Estimates, from a fitted model

Columns: ML-estimated photoelectric threshold [eV]; ML-estimated band gap [eV]; ML-estimated Debye temperature θ_D [K]; ML-estimated thermal conductivity [W/mK]
MgSnP2: 5.72 1.9 346 7.8
TlAg3O3: 5.96 1.2 162 1.1
LiK2As: 2.62 1.2 233 1.7
ErBeSi4N7: 6.05 5.2 765 7.0
YbAl3P4C6: 5.53 1.3 443 10
Rb0.07Cs1.93BiAgBr6: 6.31 2.1 137 0.35
indium(III) chloride (InCl3): 8.96 5.1 166 1.7
GeH6CBr3N: 6.24 2.8 175 1.0
Ge4.008P1.752As1.168: 5.18 0.8 313 3.7
P-3m1 Zn(CdSb)2: 4.83 0.27 163 1.1
Na6NiAs2Se7: 4.82 1.6 203 0.68
SnH5CI2.6Br0.4N2: 5.58 1.7 146 1.1
O0.93Te0.07: 8.49 2.9 224 2.0
K3NdAs2: 2.48 0.9 200 1.2